Surrogate-model predictions

Compound & Symmetry & System & Theory & Result \\
\hline
monoclinic HfO2 & - & complex of Ta substituting for Hf and the Cd-on-Hf substitution at nearest-neighbour separation & surrogate HSE06 & defect-pair binding energy for Cd_Hf(-2) + Ta_Hf(0) → Cd_Hf–Ta_Hf(-2) 0.17 eV \\
4H-SiC & - & 1NN complex of one Bi atom in place of a host C atom with substitutional Sc on the Si site & ML-predicted HSE06 & binding energy (positive if they attract) (Bi_C(-1) + Sc_Si(-1) → Bi_C–Sc_Si(-2)) 0.04 eV \\
alpha-quartz SiO2 & P3221 & complex of Fe in place of one Si atom and substitutional Ga on the Si sublattice & ML-HSE06 & binding energy (positive if they attract) (Fermi level at the valence band's top) 0.46 eV \\
silicon & - & C_i-Mn_i complex & ML-HSE06 & binding energy in the neutral charge state 2.25 eV \\
θ-Al2O3 & - & V_Al vacancy beside As substituting for O & surrogate HSE06 & binding energy at E_F = the valence band's top 7.7 eV \\
monoclinic ZrO2 & - & As on O's site next to In on Zr's site & surrogate HSE06 & binding energy (positive if they attract) (As_O(+5) + In_Zr(-1) → As_O–In_Zr(+4)) 1.75 eV \\
β-Si3N4 & - & nearest-neighbour configuration of Sc occupying one Si site and C substituting for N & surrogate HSE06 & binding energy of the pair in charge state -1 -0.3 eV \\